Estimated by a model fitted to DFT

Within ML-HSE06, C on Hf's site next to F on O's site in monoclinic HfO2 (remark: shallow levels aren't counted) is found to have a transition level above valence band (+2/+1) of 0.58 eV.